Surrogate-model predictions

compound; functional; remark; work of separation [J/m²]
Cmmm Ta5B6(010) on P42/mnm MgF2(110); ML-predicted r2SCAN+rVV10; this method failed a lab check: work of separation; 0.89
Fm-3m Li₂S(111) covered by Fm-3m Cu(111); ML-predicted r2SCAN+rVV10; this method failed a lab check: work of separation; 0.75
P-4m2 AlInP₂(112) [zincblende (110)] covered by Pnma CsPbBr₃(010); ML-predicted r2SCAN+rVV10; -; 0.62
Fm-3m TaC(100) covered by P6/mmm ScB₂(10-11); ML-predicted r2SCAN+rVV10; -; 2.36
R-3 CaMgC₂O₆(10-11) covered by P4₂/mnm MoO₂(101); ML-predicted r2SCAN+rVV10; this method failed a lab check: work of separation; 1.09
film of RuAl(110) on PtSi(111); ML-predicted r2SCAN+rVV10; this method has passed no lab check, and failed one on pairs that react; 3.62
Pm-3m Fe4N(100) on R-3m CdCl2(0001); ML-predicted r2SCAN+rVV10; this method failed a lab check: work of separation; 0.68
K(110) on CaF2(110) (fluorite structure); ML-predicted r2SCAN+rVV10; this method failed a lab check: a work of adhesion's change between two substrates; 0.39
I-42d CuInSe2(110) on Pnnm CaBr2(010); ML-predicted r2SCAN+rVV10; -; 0.31
I4₁/amd MoB(001) covered by Pmmn Ag₃Sn(001); ML-predicted r2SCAN+rVV10; -; 2.17
P4/nmm LaOF(100) covered by R32 Ni₃Se₂(10-11); ML-predicted r2SCAN+rVV10; this method failed a lab check: work of separation; 0.63
P63/mmc TiSe(10-10) on Pm-3m PrCd(100); ML-predicted r2SCAN+rVV10; -; 1.69
Pb(001) on GaPO4(01−12) (berlinite structure); ML-predicted r2SCAN+rVV10; this method failed a lab check: a work of adhesion's change between two substrates; 0.33
P6₃/mmc Zr₂InN(0001) covered by Pnma NiSi(111); ML-predicted r2SCAN+rVV10; -; 4.46
Pm-3m ZrRu(111) on Cmc21 Bi2GeO5(100); ML-predicted r2SCAN+rVV10; this method failed a lab check: work of separation; 2.93
Pnma Sr₃SiO(010) covered by Fm-3m TaC(100); ML-predicted r2SCAN+rVV10; this method failed a lab check: work of separation; 1.27